Neural-network predictions for real and hypothetical materials (not first-principles results).

* niobium-germanium(110)/CuBSe2(101) interface: ML-r²SCAN+rVV10 (remark: this method failed a lab check) work of interfacial separation 3.03 J/m2
* copper cadmium tin sulfide (001)/beryllium selenide (110) interface: ML-r²SCAN+rVV10 (remark: this method failed a lab check) work of interfacial separation 0.32 J/m2